K₂UI₈ (C2/m) / ML-r2SCAN+rVV10 / V/N: 46 Å3/atom
Ag₂SnUO₆ (R3) / ML-r2SCAN + spin-orbit coupling / r2SCAN E_g w/ SOC: 1.3 eV
Ru₂CdU (Aem2) / ML-DFT-r2SCAN / Poisson ratio: 0.36
Al39Cu7IrRh29 (I-4m2) / ML-DFT-r2SCAN / imaginary part of the dielectric constant due to interband transitions at 1.25 eV: 26
B₄Rh₃Ga (R3̄m) / ML-DFT-r2SCAN / width of the hyperbolic region: 0.00 eV
Ba₃Ti₂O₇ (R3̄), at 300 K / ML-DFT-r2SCAN / κ_lat (c axis): 2.6 W m-1 K-1
Rb2PbCr2O8 (R-3m) / ML-DFT-r2SCAN / separation of the two highest valence bands in the VBM spin channel: 0.29 eV
Mg4Pd3Pt2 (C2/m) / ML-DFT-r2SCAN / percentage of solar radiation absorbed by an opaque slab: 32 %
InNaMgF₆ (P4₂nm) / ML-r2SCAN shifted to the HSE06 gap / refractive index along the c axis at 589 nm: 1.4
ScPtGe (Pnma) / ML-r2SCAN+rVV10 / reflectivity for light of wavelength 633 nm: 46 %
RbAuBr₄ (P2₁/c) / ML-r2SCAN+rVV10 / energy separation between the two highest valence bands: 0.00 eV
Ba₂CeGeO₆ (Fm3̄m), at 300 K / ML-DFT-r2SCAN / median heat-carrier speed: 2.8 km s⁻¹
Ca₃Sn₂O₇ (Cmcm) / ML-DFT-r2SCAN / cohesive energy of the solid: 5.3 eV atom⁻¹
MgInAlS4 (I-4), at 300 K / ML-DFT-r2SCAN / heat-capacity-weighted anharmonic phonon linewidth as a percentage of frequency: 1.1
KHSiO₃ (Cmce) / ML-DFT-r2SCAN / Fröhlich electron-phonon coupling parameter for holes: 11
Ti₂₀Si₁₃ (P4mm) / ML-DFT-r2SCAN / ρ: 4.4 g/cc